Estimated by a model fitted to DFT

compound & theory & ideal work of separation (W$_{sep}$) [J m⁻²] \\
\hline
Pm-3m TiRe(100) on Im-3m Ta(100) & ML-r2SCAN+rVV10 & 5.44 \\